Machine-learning estimates for real and hypothetical materials (not calculations).

## NdAlF6 in No. 12
ML-r²SCAN+rVV10 results
hole mass: 4.0 m_e